Surrogate-model predictions

ML-HSE06 run on HfZrO4 (Pc), Si on Hf's site next to interstitial Cr, an ordered alloy (remark: shallow levels aren't counted) finished: (+4/+3) transition level above the valence band = 1.59 eV
estimated HSE06 run on rutile GeO2 (P4_2/mnm, tetragonal), complex formed by a copper-for-germanium substitution and a sulfur-for-oxygen substitution (remark: shallow levels aren't counted) finished: (+5/+4) transition level above the valence band = 0.11 eV
ML-estimated HSE06 run on diamond cubic Si (Fd-3m, cubic), complex formed by interstitial hydrogen and interstitial lithium (remark: shallow levels aren't counted) finished: (+2/0) transition level above the valence band = 0.09 eV
ML-HSE06 run on α-GaN, complex formed by an aluminum-for-gallium substitution and a rhenium-for-gallium substitution (remark: shallow levels aren't counted) finished: acceptor ionization energy (0/-1) = 3 eV
surrogate HSE06 run on zinc blende Si0.5Ge0.5, complex formed by a platinum-for-silicon substitution and interstitial lithium, ordered alloy phase (remark: shallow levels aren't counted) finished: acceptor ionization energy (0/-1) = 0.69 eV
estimated HSE06 run on 4H-CSi (P6_3mc, hexagonal), complex formed by a potassium-for-silicon substitution and a nitrogen-for-carbon substitution (remark: shallow levels aren't counted) finished: acceptor ionization energy (0/-1) = 1.31 eV
estimated HSE06 run on β-Ga2O3 (C2/m), As on O's site next to Si on Ga's site (remark: shallow levels aren't counted) finished: (+6/+4) transition level above the valence band = 0.96 eV
ML-estimated HSE06 run on alpha-Ge, complex formed by the vacancy and interstitial cobalt (remark: shallow levels aren't counted) finished: (-2/-3) triple acceptor level above the valence band = 0.61 eV